All results below come from a machine-learned surrogate that estimates what the named method would give; none is a calculation or measurement. Some random noise has been added.

The surrogate r2SCAN number for the interface segregation energy (referenced to the dopant inside the semiconductor, negative if the best interface site attracts it) of substitutional Bi on the Si site at an interface site in the RhGa (relaxed from COD 1540930)/SiGe(110) stack (remark: an idealized interface) is -1.1 eV.
With the surrogate r2SCAN functional, the interface segregation energy for Co at an interstitial site at the Si(100) face beneath a layer of Nb (remark: an idealized interface) works out to -3.1 eV.
Surrogate r2SCAN | Zn (hcp) on Si(110) with Co at an interstitial site at the interface (remark: an idealized interface) | bulk-to-interface transfer energy (dopant energy at the best interface site minus that in the semiconductor) | -1.61 eV
The surrogate r2SCAN dopant segregation energy for the Pd$_2$B/Si(100) heterointerface hosting Al at a site normally held by Si (remark: an idealized interface) is about -2.0 eV.
At the surrogate r2SCAN level, the bulk-to-interface transfer energy (dopant energy at the best interface site minus that in the semiconductor) for interstitial Li at the ScAs/Ge(111) interface (remark: an idealized interface) is -0.2 eV.
Method: surrogate r2SCAN; property: segregation energy (best interface site versus semiconductor bulk, negative values favour pile-up); structure: one Ti atom in an interstitial position at an interface site in the a-Sc$_{0.9}$Hf$_{0.1}$O$_{1.55}$/Si(100) stack (remark: an idealized interface; a learned potential made the glass); value: -1.7 eV.
Surrogate r2SCAN puts the segregation energy (minimum dopant energy over interface sites minus its energy within the semiconductor) for B at a site normally held by Ge sitting between the Zr$_2$Si film and the Ge(111) surface (remark: an idealized interface) at -0.4 eV.
Our surrogate r2SCAN estimate of the dopant segregation energy for Sb at a site normally held by Ge where TaSi$_2$ (CrSi2 type) meets Ge(111) (remark: an idealized interface) is -1.13 eV.
The surrogate r2SCAN number for the interface segregation energy (lowest-energy interface site minus semiconductor bulk site) of the Al_Ge substitutional defect at the buried interface of Sr$_5$Ge$_3$-covered Ge(110) (remark: an idealized interface) is -0.5 eV.
With surrogate r2SCAN, the dopant segregation energy for Se on a host lattice site at the buried interface of Y$_3$Si$_5$-covered Ge(100) (remark: an idealized interface) is -3.9 eV.
With exchange and correlation described by surrogate r2SCAN, the segregation energy per atom (most stable interface position minus a position inside the semiconductor) for one Pd atom in an interstitial position located at the Si(100)/a-Y$_{0.8}$Sr$_{0.2}$O$_{1.4}$ boundary (remark: an idealized interface; a learned potential made the glass) is about -0.08 eV.
With the surrogate r2SCAN functional, the segregation energy (energy change on moving the dopant from inside the semiconductor to its most stable interface site) for one Na atom in an interstitial position at an interface site in the a-Sn$_{0.6}$Zn$_{0.4}$O$_{1.6}$/Si(100) stack (remark: an idealized interface; a learned potential made the glass) works out to about -3.9 eV.
We consider Zn on the Ge sublattice at the Ge(110) face beneath a layer of GdSi (FeB type) (remark: an idealized interface), for which the surrogate r2SCAN dopant segregation energy (best interface site relative to the semiconductor interior, negative if the interface is preferred) is -0.8 eV.
Estimated segregation energy (energy change on moving the dopant from inside the semiconductor to its most stable interface site) for the Pd interstitial at the junction of NiGe and SiGe(110) (remark: an idealized interface) (surrogate r2SCAN): about -1.61 eV.
[surrogate r2SCAN] The dopant segregation energy for a single Ta interstitial at the junction of HfH$_2$ and Si(100) (remark: an idealized interface) is about -1.3 eV.
